Surrogate-model predictions

At the ML-estimated r2SCAN+rVV10 level, Bi3Se4(0001) (R-3m)/Sb2TeSe2(0001) (R3m) (remark: this method failed a lab check: work of separation) shows a work of separation of 0.3 J/m². At the ML-estimated r2SCAN+rVV10 level, NbSi2(0001) (P6222)/PbF2(111) (Fm-3m) (remark: this method failed a lab check: work of separation) shows a work of separation of 1.14 J/m². According to ML-estimated r2SCAN+rVV10, NdTe(100) (Fm-3m)/Nb3Al2C(100) (P4132) has a work of separation of 1.82 J/m². According to ML-estimated r2SCAN+rVV10, P63/m Si3N4(10-10) on Fm-3m KH(110) has a work of separation of 1.45 J/m². At the ML-estimated r2SCAN+rVV10 level, TaAs(001) (I41md)/MgWO4(010) (P2/c) (remark: this method failed a lab check: work of separation) shows a work of separation of 2.41 J/m². At the ML-estimated r2SCAN+rVV10 level, Fe(100) (Im-3m)/Na(100) (Im-3m) shows a work of separation of 1.1 J/m². At the ML-estimated r2SCAN+rVV10 level, Au(111) (Fm-3m)/Na4OI2(001) (I4/mmm) (remark: this method failed a lab check: work of separation) shows a work of separation of 0.45 J/m². At the ML-estimated r2SCAN+rVV10 level, ZrIr3(111) (Pm-3m)/NbPd3(112) (I4/mmm) shows a work of separation of 5.15 J/m². At the ML-estimated r2SCAN+rVV10 level, MoO2(010) (P21/c)/GaPO4(0001) (P3121) (remark: this method failed a lab check: work of separation) shows a work of separation of 1.52 J/m². According to ML-estimated r2SCAN+rVV10, OsO2(101) with a Ca(111) overlayer (remark: this method has passed no lab check, and failed one on pairs that react) has a work of separation of 3.07 J/m². At the ML-estimated r2SCAN+rVV10 level, NaNO3(0001) (R-3c)/CaSnF6(01-12) (R-3) shows a work of separation of 0.5 J/m². At the ML-estimated r2SCAN+rVV10 level, Bi(0001) (R-3m)/SnSb2Te4(0001) (R-3m) (remark: this method failed a lab check: work of separation) shows a work of separation of 0.4 J/m².